Estimates, from a fitted model

Columns: ML-estimated volume per atom [Å³ per atom]; ML-estimated maximum zone-centre phonon frequency [cm⁻¹]; ML-estimated point of fusion [K]
Cs2TlWF6 [Fm-3m] = 20.8, 490, 913
Al7B5Mn3Sc3 = 12.56, 670, 1693
Cs4Na2CuGe2O8 = 18.85, 840, 1179
Ge2Na5O20V7 = 12.03, 890, 1388
Co8.8Fe0.2S8 = 14.29, 370, 1494
CN2Sn = 14.91, 2000, 940
Bi2NiSc6 = 22.3, 250, 1578
ClHoNd3O13P3S = 14.15, 1100, 1649
BaCoF6Rb = 16.20, 560, 1011
Co4Ir3Si [I4/mmm] = 12.36, 330, 1729
Zr3Pd [Cmcm] = 20.7, 220, 1532
AgK2O4V = 17.16, 870, 1046
HInMo2O8 = 14.21, 1600, 1042
Ag2AsCs = 29.3, 230, 952
BF6LiNi = 10.71, 1000, 904
CuGa2Te4 = 28.6, 210, 1023
PdS4Se2V2 = 18.71, 440, 1107
Hg10Mn4MoPd2Sn = 19.24, 220, 870
Ba2Mn3O8 = 13.26, 680, 1763
C3CaCr4O12 = 10.30, 1400, 1592
La2ZnTe4 = 31.8, 190, 1511
LiCoH2C3O7 = 10.39, 2500, 724
As7F35Te8 = 18.09, 600, 428
GaO3 = 10.79, 970, 1029